Estimates, from a fitted model

ML-estimated modulus of rigidity (K0.15Cs2.85Sb): 5.8 GPa

By comparison, the ML-estimated Hill shear modulus of SiCu2O4 is 66 GPa.

Thanks — so K2Sr6Mn2Ru2O17 has an ML-estimated shear modulus μ of 51 gigapascals, right?